Estimates from a network trained on simulations for real and hypothetical materials (not simulated directly)

Hf3Pd4Bi4 in P-43m
functional: ML-r²SCAN
predicted direct band gap: 0.68 eV

tetragonal SrNiAl4Sb2 in #123
functional: ML-r²SCAN
Im ε_inter at ħω = 1.5 eV: 15.4

cubic MnZn3 in #221
functional: ML-r²SCAN
vibrational free energy F_vib at T = 100 K: 24.6 meV atom⁻¹

tetragonal magnesium metaniobate in #136, at a temperature of 300 K
functional: ML-r²SCAN
percentage of lattice thermal conductivity from wave-like tunnelling: 18.2

monoclinic AgPbFeOF6 in #12
functional: ML-r2SCAN+U shifted to the HSE06 gap
direct absorption onset at α = 1 μm⁻¹: 2.79 eV

RhTaSi2O8 in I-4m2, at 300 K
functional: ML-r²SCAN
phonon thermal conductivity (κph): 19.8 W/m·K

BaTiGe2O7 in C2
functional: ML-r²SCAN
max. shear d coefficient: 15.8 pC/N

orthorhombic palladium(IV) fluoride in #43, F_i center
functional: ML-HSE06
remark: further charges may be stable
(+1/0) thermodynamic transition level below the conduction band edge: 2.26 eV